Estimates, from a fitted model

# ML-estimated fundamental band gap [electron volts]; ML-estimated heat of formation [eV per atom]; ML-estimated room-temperature thermal conductivity [W/(cm K)]; ML-estimated Debye characteristic temperature [K]; ML-estimated polycrystalline shear modulus [GPa]
Cs2AgBiI0.18Br5.82 2.17 -1.2 0.00327 136 8.8
rubidium tin trichloride 3.45 -1.6 0.0065 161 8.4
Er0.99Pr0.01BiMo2O9 [#62] 2.86 -2.3 0.0141 311 34.7
Zn(SbS3)2 1.77 -0.36 0.0166 234 17.1
Cu0.18HfSe0.4S1.6 1.16 -1.6 0.0181 249 33.9
CrMnH8O8 [#14] 2.43 -1.3 0.0172 426 18.8
LiZnPS2O2 4.61 -1.7 0.0214 361 22.2
Sn0.98Pb0.02O2 3.67 -2.0 0.71 546 101
Zn0.23Hg0.77Se 0.39 -0.35 0.0094 165 17.3
Cd8B5O15F0.92Cl0.08 3.43 -2.0 0.0255 347 33.9
CsGdCdS3 [Cmcm] 3.52 -1.7 0.0101 196 16.9
La1.4Nd0.6S3 (lanthanum neodymium sulfide) 2.38 -2.4 0.0139 288 34.4
AlAs3O9 5.01 -1.8 0.057 420 35.4
CsPr2AgSe4 (cesium praseodymium silver selenide) 1.71 -1.7 0.0090 190 21.3
NiTe0.03Se0.97 0.14 -0.39 0.081 288 35.6
Fe0.01Cr1.99O3 (iron chromium oxide) 3.19 -2.4 0.141 712 124
barium nitride 0.82 -0.67 0.0112 164 13.7
SrMgSiSe4 3.21 -1.4 0.0108 241 20.3
Zn2Si0.1Ge0.9Se4 [I-42m] 2.13 -0.65 0.0243 252 24.9
CuC0.952S0.952N0.93Br0.07 3.81 0.15 0.0226 254 14.7
Fe0.95Mg0.05S 0.82 -0.57 0.0448 302 30.7
AlB0.02Ga0.98N2 4.54 -1.2 0.274 746 123
Rb2Cd3Sn2S8 (rubidium cadmium tin sulfide) 2.56 -0.9 0.0087 184 12.1
Ba2GaSbS5 2.58 -1.5 0.0092 231 20.1
K0.58Cu0.42Ga5S8 (potassium copper gallium sulfide) 2.61 -1.0 0.0167 290 21.7
Ca3Fe2O5Br2 2.03 -2.5 0.0485 350 35.5
SrSiAs2 1.44 -0.73 0.0355 252 24.3
B0.92Al0.08As 1.81 -0.15 2.72 616 109
Sn3Se4 (tin selenide) 0.70 -0.41 0.0263 172 14.7
CdS0.95Se0.05 2.35 -0.78 0.073 215 17.7
AgBr0.7Cl0.3 2.62 -0.55 0.0067 148 8.4
KH10C14S2N13 4.01 0.17 0.0209 230 4.94